Output of a DFT surrogate for materials that may not exist (not simulated directly)

Compound; Symmetry; Case; Method; Remark; Result
FePd2; Cmcm; -; ML-r2SCAN; -; bare plasma frequency ωpl 5.6 eV
Tl3Ca2Br5Cl2; I4/mmm; -; ML-r2SCAN+rVV10; -; estimated band-gap energy 4.1 eV
MnFe2S4; Pmn21; -; ML-r2SCAN; -; estimated band-gap energy 0.8 eV
amorphous Sc42Zr32La26 oxide; -; -; ML-r2SCAN; a learned potential made the glass; static k value 23
Sc3Bi2PO10; P21/c; (001) slab, from the bulk band edges; ML-HSE06; -; valence band maximum below the vacuum level 6.1 eV
K2CaTa2O7; P42/mmc; (201) slab, from the bulk band edges; ML-HSE06; -; valence band maximum below the vacuum level 6.2 eV
SrRuO3 (010)/Ba2ZrO4 (001) stack; -; -; ML-r2SCAN+rVV10 with HSE06 band edges; this method failed a lab check; Schottky barrier Φn 1.7 eV
ScIr2–3C-SiC (001) interface; -; -; ML-r2SCAN with HSE06 band edges; this method failed a lab check; Schottky barrier Φn 0.6 eV